| Crystal | Space group | Case | Theory | Remark | Result |
|---|---|---|---|---|---|
| La₂PdSe₃ | Pnma, No. 62 | - | ML-r2SCAN+rVV10 and HSE06 | - | static ε_r 21.5 |
| Fm-3m PbSe(100) on I4/mmm Ca4Bi2O(001) | - | - | ML-r2SCAN+rVV10 with HSE06 band edges | - | ΔE_v (PbSe relative to Ca₄Bi₂O) -0.68 eV |
| Sc₁₁Ni₁₂GeB₁₂ | R3m, No. 160 | - | ML-DFT (r2SCAN) | - | bulk modulus 162 GPa |
| Sr₂MgU₂Ga₃As₄ | P2, No. 3 | - | ML-DFT (r2SCAN) | - | estimated band-gap energy 0.00 eV |
| monolayer MoS2 on Rh(110) | - | - | ML-r2SCAN+rVV10 | - | unrelaxed work of separation W_sep 1.90 J/m2 |
| VZnGa2 | Cmmm | (221) surface | ML-DFT (r2SCAN) | - | surface energy 1.33 J/m2 |
| Ni deposited on N-terminated diamond(111) | - | - | ML-DFT (r2SCAN) | - | interface energy per unit area 4.66 J/m2 |
| Ta₄Mn₂PdSe₁₂ (2L) | - | - | ML-r2SCAN+rVV10 | this method failed a lab check | work of separation 0.338 J/m2 |
| BaIrIn2 | Cmcm | (150) surface | ML-DFT (r2SCAN) | - | WF 3.22 eV |
| CuIn31P32 | P-43m | (110) surface | ML-r2SCAN+rVV10 | - | surface energy 0.88 J/m2 |
| Ag₂MnCl₄ | I-42m, No. 121 | - | ML-r2SCAN+U+rVV10 | - | hole effective mass m_h* 2.87 m_0 |
| PdGa5 on c-BN(001) | - | - | ML-DFT (r2SCAN) | - | interface energy per unit area 4.17 J/m2 |
| K₃InSb₂ | Ibam, No. 72 | - | ML-r2SCAN and r2SCAN+rVV10 | - | electronic dielectric constant 6.84 |
| Sb₂GeSe₄ (2L) | - | - | ML-r2SCAN+rVV10 | this method failed a lab check | work of separation 0.323 J/m2 |
| amorphous In50Ag36Bi14 oxide | - | - | ML-DFT (r2SCAN) | a learned potential made the glass | static dielectric constant ε_0 18.0 |
| bilayer ZnAsTe3 | - | - | ML-r2SCAN+rVV10 | this method failed a lab check | work of separation 0.319 J/m2 |
| HgTiO3 | R-3 | neutral Hg vacancy, Hg-rich | ML-DFT (r2SCAN) | - | energy of formation 2.82 eV |
| CsPaO₃ | Pm-3m, No. 221 | - | ML-DFT (r2SCAN) | - | clamped-ion permittivity ε_∞ computed with the r2SCAN functional 4.48 |
| Au(001) on Ta3N5(011) (pseudobrookite structure) | - | - | ML-r2SCAN+rVV10 with HSE06 band edges | - | Φ_Bn 0.29 eV |
| K₂Lu₃Mn₅Zn₃O₂₁ | P1, No. 1 | - | ML-r2SCAN+U | - | electron band mass 11.0 m_0 |
| SrV₄O₈ | Cmc2₁, No. 36 | neutral Sr vacancy, Sr-rich | ML-r2SCAN+U | - | energy of formation 5.91 eV |
| amorphous Ta-Si-O (cation ratio Ta:Si = 59:41) | - | - | ML-hybrid DFT (HSE06) | a learned potential made the glass | estimated energy gap including band tails 4.96 eV |
| Cu₂HgSiO₄ | Pmn2₁, No. 31 | neutral O vacancy, O-rich | ML-DFT (r2SCAN) | - | energy of formation 2.88 eV |
| YNiTiS₅ | P3, No. 143 | - | ML-r2SCAN+rVV10 | - | estimated band-gap energy 0.00 eV |